Machine-learning estimates, not calculations

surrogate DFT-HSE06 predicts that the I–vacancy pair moving on the O sublattice in HfO<sub>2</sub> (Pca2<sub>1</sub>) (polar orthorhombic, q = -1) has a migration barrier of 3.4 eV.

ML-estimated DFT-HSE06 predicts that Ba on Zr's site next to S on O's site in monoclinic ZrO2 (P21/c) has a binding energy (positive if bound) for Fermi energy at the conduction band edge of 0.53 eV.

ML-DFT-HSE06 predicts that a H interstitial paired with a Ni interstitial in Si-I has a binding energy (positive if bound) for H<sub>i</sub><sup>-1</sup> + Ni<sub>i</sub><sup>0</sup> → (H<sub>i</sub>-Ni<sub>i</sub>)<sup>-1</sup> of 0.6 eV.

ML-DFT-HSE06 gives Ga migration by the interstitial mechanism in In2O3 (Ia-3) (bixbyite, charge +1) a migration barrier of 1.07 eV.

ML-predicted DFT-HSE06 gives Cl incorporated on the C sublattice paired with Sc incorporated on the Si sublattice in 4H-SiC (remark: shallow levels aren't counted) a (+1/+2) defect level above the top of the valence band of 2.3 eV.

ML-predicted DFT-HSE06 gives migration of the P interstitial in Al<sub>2</sub>O<sub>3</sub> (R-3c) (corundum, q = +1) a migration barrier of 2.03 eV.

ML-DFT-HSE06 predicts that Ca incorporated on the Ga sublattice paired with a Ga vacancy in beta-Ga<sub>2</sub>O<sub>3</sub> has a binding energy (positive if bound) for Ca<sub>Ga</sub><sup>+1</sup> + V<sub>Ga</sub><sup>+1</sup> → (Ca<sub>Ga</sub>-V<sub>Ga</sub>)<sup>+2</sup> of 1.71 eV.

surrogate DFT-HSE06 gives P incorporated on the Hf sublattice paired with Y incorporated on the Hf sublattice in zircon-type HfSiO<sub>4</sub> (remark: shallow levels aren't counted) a (0/+1) defect level above the top of the valence band of 0.28 eV.

surrogate DFT-HSE06 predicts that As on Se's site next to Cu on W's site in 2H-WSe2 (P63/mmc) (remark: shallow levels aren't counted) has an acceptor ionization energy (-1/0) of 0.51 eV.

ML-DFT-HSE06 gives Fe on Ti's site next to interstitial N in anatase TiO2 (I41/amd) (remark: shallow levels aren't counted) a (-1/+1) defect level above the top of the valence band of 2.38 eV.